Estimated by a model fitted to DFT

| Formula | Theory | Remark | Ideal work of separation (W_sep) [J/m2] |
|---|---|---|---|
| C(0001) [P6_3/mmc] on IrO2(101) [P4_2/mnm] | ML-estimated r2SCAN+rVV10 | - | 0.42 |
| Nb3B4(001) [Immm] on Ti5Si4(001) [P4_12_12] | ML-estimated r2SCAN+rVV10 | - | 4.28 |
| Fm-3m Pt(110) on Fm-3m GeTe(110) | ML-estimated r2SCAN+rVV10 | this method failed a lab check: work of separation | 2.96 |
| Pt6Si5(001) [P2_1/m] on AgInSe2(103) [I-42d] | ML-estimated r2SCAN+rVV10 | this method failed a lab check: work of separation | 1.39 |